Approximate values from a learned model for materials that may not exist

Compound, Space group, System, Method, Surface energy σ [J/m2]
(11-1) Na8As2Se surface, C2/m, -, ML-r2SCAN+rVV10, 0.4
Ag2Bi4SO10, Pc, (210) surface, ML-r2SCAN+rVV10, 0.7
(110) Au3CaRb surface, Cmcm, -, ML-r2SCAN, 0.5
(152) BAl4Sb5 surface, Imm2, -, ML-r2SCAN, 0.7
VHf5Se8, C2/m, (010) surface, ML-r2SCAN, 0.7
(221) Sc2FeSi surface, P4/mmm, -, ML-PBEsol, 1.6
calcium ferrate(IV) (CaFeO3), Pnma, (001)-oriented surface, ML-r2SCAN, 1.1
(10-13) Pt6KSi4 surface, P6/mmm, -, ML-r2SCAN, 1.0
FeCu2Sn2As, Pnma, (011) surface, ML-r2SCAN, 0.8
(10-10) FeCrSi surface, P-62m, -, ML-r2SCAN, 2.3
(111) Ni7Cu surface, Fm-3m, -, ML-r2SCAN, 2.0
(100) HfNa2Te3 surface, C2/m, -, ML-r2SCAN+rVV10, 0.4